These calculated values have been blurred a little, so none is exact

{"compound": "α-quartz SiO2", "space_group": "P3221", "system": "gallium atom occupying a silicon lattice site complexed with a gallium atom occupying a silicon lattice site", "method": "approximate HSE06", "(2-/-) charge transition level above the VBM [eV]": 3.57}
{"compound": "wurtzite AlN", "system": "beryllium atom occupying an aluminum lattice site complexed with an aluminum vacancy", "method": "approximate HSE06", "remark": "Be_Al–v_Al can rearrange into a lower defect", "(3-/2-) charge transition level above the VBM [eV]": 3.72}
{"compound": "bixbyite In2O3", "space_group": "Ia-3", "system": "germanium atom occupying an indium lattice site complexed with a nitrogen atom occupying an oxygen lattice site", "method": "approximate HSE06", "remark": "the host may rearrange around Ge_In–N_O(+5); Ge_In–N_O(+5) may not be converged", "(3+/5+) charge transition level above the VBM [eV]": 1.07}
{"compound": "monoclinic Ga2O3", "system": "titanium atom occupying a gallium lattice site complexed with an oxygen interstitial", "method": "approximate HSE06", "(+/2+) charge transition level above the VBM [eV]": 0.58}
{"compound": "cubic Y2O3", "space_group": "Ia-3", "system": "nitrogen atom occupying an oxygen lattice site complexed with the hydrogen interstitial", "method": "approximate HSE06", "(3+/4+) charge transition level above the VBM [eV]": 1.04}
{"compound": "4H-SiC", "space_group": "P63mc", "system": "F on C's site next to a vacancy of C", "method": "approximate HSE06", "(+/2+) charge transition level above the VBM [eV]": 1.12}
{"compound": "zinc-blende GaP", "space_group": "F-43m", "system": "Mg on Ga's site next to a vacancy of Ga", "method": "approximate HSE06", "remark": "Mg_Ga–v_Ga can rearrange into a lower defect", "(4-/3-) charge transition level above the VBM [eV]": 1.92}
{"compound": "diamond (C)", "system": "boron on a lattice site complexed with sulfur on a lattice site", "method": "approximate HSE06", "(-/0) charge transition level above the VBM [eV]": 4.34}